Estimated by a model fitted to DFT

Within ML-predicted r²SCAN+rVV10, CuAu (101) [P4/mmm]/hafnium disulfide (0001) [P-3m1] (remark: this method failed a lab check: work of separation) is found to have a work of separation of 0.66 J/m².

Pb(111) on PtCoO2(11−20) (delafossite structure) was studied in ML-predicted r²SCAN+rVV10 (remark: this method has passed no lab check, and failed one on pairs that react), where its work of separation equals 1.66 J/m².